* Mg3SnTe4 in Cmcm: ML-r²SCAN+rVV10 cohesive energy 3.1 eV/atom
* YPt2Au5 in Pbam: ML-r2SCAN cohesive energy 4.5 eV/atom
* Sc4Hf3Zr2Si6N2HF in R-3m: ML-r2SCAN cohesive energy 5.9 eV/atom
* Mg5Zn3Ta4O18 in P3: ML-r2SCAN cohesive energy 6.0 eV/atom
* Fe4Ir4Pd5 in I4/m: ML-r2SCAN cohesive energy 5.3 eV/atom
* Cs2FeCrSe4 in Fddd: ML-r²SCAN+rVV10 cohesive energy 3.6 eV/atom
* La8Zn8Ga3Au in Immm: ML-r2SCAN cohesive energy 3.2 eV/atom
* Sn2Ge2SbAsS in P-6: ML-r²SCAN+rVV10 cohesive energy 3.5 eV/atom
* CaCuGe in P-6m2: ML-r²SCAN+rVV10 cohesive energy 3.9 eV/atom
* Hf2Sb3Sn in Cm: ML-r2SCAN cohesive energy 4.4 eV/atom
* Ag2HgGeS4 in Pmn2_1: ML-r2SCAN cohesive energy 3.0 eV/atom
* BaSnGeRu in R-3m: ML-r2SCAN cohesive energy 4.3 eV/atom